We used a machine-learned model to estimate what the named method would give for every value below; these are not calculations or measurements. Some random noise has been added.

Q: What is the ML-predicted r2SCAN segregation energy (minimum dopant energy over interface sites minus its energy within the semiconductor) for the Ag_i defect at the boundary between Si (111) and a film of Rh2Si (remark: an idealized interface)? A: -2.7 eV.
The ML-predicted r2SCAN data give the segregation energy per atom (most stable interface position minus a position inside the semiconductor) for interstitial Co where Zr meets Si (111) (remark: an idealized interface) as -2.3 eV.
When a substitutional Sn atom at the interface of ScGa2 (relaxed from COD 1523235) on Si (001) (remark: an idealized interface) is treated with ML-predicted r2SCAN, the solute segregation energy (energy with the dopant at its preferred interface site less that with it in the semiconductor) is -0.4 eV.
We consider the Au_i defect at the interface of SiGe (110) with an overlayer of LaGe (relaxed from COD 7222537) (remark: an idealized interface), for which the ML-predicted r2SCAN segregation energy (negative when the best interface site is more stable than a site inside the semiconductor) is -3.0 eV.
If you need the segregation energy per atom (most stable interface position minus a position inside the semiconductor) for substitutional Al on the Si site at the junction of amorphous Ba0.8La0.2O1.1 and Si (001) (remark: an idealized interface; a learned potential made the glass), ML-predicted r2SCAN gives -1.07 eV.
